Surrogate-model predictions

Formula & Method & Remark & Work of separation W$_{sep}$ [J/m2] \\
\hline
YSi$_{2}$(103) (I4$_{1}$/amd) with a Ta$_{2}$C(0001) (P-3m1) overlayer & ML-predicted r2SCAN+rVV10 & - & 3.81 \\
MoS$_{2}$(0001) (P6$_{3}$/mmc) with a LaCu$_{2}$(10-11) (P6/mmm) overlayer & ML-predicted r2SCAN+rVV10 & this method failed a lab check: work of separation & 1.19 \\
TiSi$_{2}$(001) (Fddd) with a MnPd(110) (P4/mmm) overlayer & ML-predicted r2SCAN+rVV10 & - & 3.31 \\
Fm-3m Co2FeGa(111) on R-3m KNdS2(0001) & ML-predicted r2SCAN+rVV10 & this method failed a lab check: work of separation & 0.55 \\
Ti$_{2}$O(01-11) (P-3m1) with a Hf(0001) (P6$_{3}$/mmc) overlayer & ML-predicted r2SCAN+rVV10 & - & 3.53 \\
GdNbO$_{4}$(010) (C2/c) with a MoTe$_{2}$(001) (P2$_{1}$/m) overlayer & ML-predicted r2SCAN+rVV10 & this method failed a lab check: work of separation & 0.25 \\
Pt$_{2}$Ge(10-10) (P-62m) with a NbSi$_{2}$(10-10) (P6$_{2}$22) overlayer & ML-predicted r2SCAN+rVV10 & - & 3.91 \\
Ca$_{3}$SnO(110) (Pm-3m) with a HfO$_{2}$(110) (Fm-3m) overlayer & ML-predicted r2SCAN+rVV10 & - & 1.58 \\
MnP-type PtSi(111) covered by Rh(001) & ML-predicted r2SCAN+rVV10 & this method has passed no lab check, and failed one on pairs that react & 4.29 \\
CoGe(110) (C2/m) with a TiN(100) (Fm-3m) overlayer & ML-predicted r2SCAN+rVV10 & - & 2.37 \\
PrScO$_{3}$(001) (Pnma) with a Fe$_{3}$Si(110) (Fm-3m) overlayer & ML-predicted r2SCAN+rVV10 & this method failed a lab check: work of separation & 1.9 \\
Si$_{3}$N$_{4}$(10−10) (α-silicon nitride type) covered by Co(0001) & ML-predicted r2SCAN+rVV10 & this method failed its lab check & 2.48 \\